CH3CeO7Cr (P4_3) / ML-r²SCAN+U / CB1–CB2 separation within the CBM spin channel: 0.00 eV